These notes report only estimates from a machine-learned model of what the named methods would give, not calculations or measurements. Some random noise has been added.

Density functional theory with ML-DFT (r2SCAN) puts the interface segregation energy for a substitutional boron atom in the interfacial region of ScRh3/Si(110) (remark: an idealized interface) at -0.7 eV.
For reference, the ML-DFT (r2SCAN) segregation energy per dopant atom for a single vanadium interstitial at the interface of CoAl (CsCl type) on Si(001) (remark: an idealized interface) is about -1.71 eV.
For the energy of segregation (dopant at the optimal interface site minus dopant in the semiconductor) of silicon substituting for Ge at the buried interface of NbB-covered Ge(111) (remark: an idealized interface), ML-DFT (r2SCAN) yields 0.0 eV.
Using ML-DFT (r2SCAN), we find that the bulk-to-interface segregation energy for Er3Si5 on Ge(110) with selenium at a site normally held by Ge at the interface (remark: an idealized interface) is about -3.7 eV.
We consider SrGe (relaxed from COD 2311053) on Si(110) with an extra fluorine atom between lattice sites at the interface (remark: an idealized interface), for which the ML-DFT (r2SCAN) interface segregation energy (referenced to the dopant inside the semiconductor, negative if the best interface site attracts it) is -3.5 eV.
Checked the ML-DFT (r2SCAN) bulk-to-interface segregation energy for an interstitial aluminum atom at the plane of contact between RuO2 (rutile type) and SiGe(001) (remark: an idealized interface) and got -4.86 eV.
ML-DFT (r2SCAN) predicts the segregation energy per dopant atom for antimony substituting for Si placed at the WP2 (relaxed from COD 1537273)-on-Si(111) interface (remark: an idealized interface) to be about -0.91 eV.
For the segregation energy per dopant atom of an interface between Li and SiGe(110) containing interstitial ruthenium (remark: an idealized interface), ML-DFT (r2SCAN) yields -0.90 eV.
For reference, the ML-DFT (r2SCAN) bulk-to-interface segregation energy for interstitial zirconium at the junction of NiSi2 and Ge(111) (remark: an idealized interface) is -2.4 eV.
The best-site segregation energy that ML-DFT (r2SCAN) assigns to magnesium at a site normally held by Si in the interfacial region of ScNiGa2/Si(001) (remark: an idealized interface) is -2.9 eV.
If ML-DFT (r2SCAN) is used for the PdIn (CsCl type)/SiGe(001) heterointerface hosting tellurium at a site normally held by Si (remark: an idealized interface), the resulting dopant segregation energy (best interface site relative to the semiconductor interior, negative if the interface is preferred) is about -2.1 eV.
Checked the ML-DFT (r2SCAN) segregation energy (final minus initial energy as the dopant leaves the semiconductor interior for the best interface site) for an extra titanium atom between lattice sites sitting between the Y5Ge3 (Mn5Si3 type) film and the Si(111) surface (remark: an idealized interface) and got about -1.35 eV.
Based on ML-DFT (r2SCAN), the dopant segregation energy (positive if the dopant prefers the semiconductor interior to every interface site) for one manganese atom in an interstitial position at the interface of Ge(001) with an overlayer of Pt (remark: an idealized interface) is estimated at -1.4 eV.
According to ML-DFT (r2SCAN), the interface segregation energy for an interstitial boron atom located at the Si(111)/ScSi (CrB type) boundary (remark: an idealized interface) equals about -3.5 eV.
Question: For an interface between Ag and Si(110) containing the Cu_i defect (remark: an idealized interface), what is the interfacial dopant segregation energy in ML-DFT (r2SCAN)? Answer: -1.6 eV.
